Values estimated by a neural network:

the Li$_{2}$RuSi(331) surface (F$\bar{4}$3m) was studied in ML-r²SCAN, where its surface energy equals 1.1 J/m². the Cu$_{4}$Zn$_{4}$NiO$_{9}$(60$\bar{1}$) surface (Cm) was studied in ML-r²SCAN, where its surface energy equals 1.0 J/m². the CuNiCoSe$_{4}$(010) surface (Imma) was studied in ML-r²SCAN+rVV10, where its surface energy equals 0.9 J/m². Within ML-r²SCAN+rVV10, the (101) surface of MgI2 (I-42d) is found to have a surface energy of 0.3 J/m². Within ML-r²SCAN, the Hf$_{3}$C$_{2}$N(100) surface (Immm) is found to have a surface energy of 1.9 J/m². the RbGe$_{3}$P$_{3}$(130) surface (Pmc2$_{1}$) was studied in ML-r²SCAN+rVV10, where its surface energy equals 0.6 J/m². Within ML-r²SCAN+rVV10, the InAl$_{2}$BiSb$_{2}$(101) surface (Imm2) is found to have a surface energy of 0.7 J/m². Within ML-r²SCAN, the SrAu$_{3}$Hf$_{2}$(101) surface (Pnma) is found to have a surface energy of 1.0 J/m².